Machine-learning estimates (not first-principles results).

V10Al7 (P-31m); ML-DFT-r2SCAN; modulus of rigidity: 81 GPa
Ba2HfTiN4 (P4mm); ML-DFT-r2SCAN; modulus of rigidity: 46.0 GPa
AlNb3N4 (Pm-3m); ML-DFT-PBEsol; modulus of rigidity: 91 GPa
BaRh3Au2 (P6/mmm); ML-DFT-r2SCAN; modulus of rigidity: 53 GPa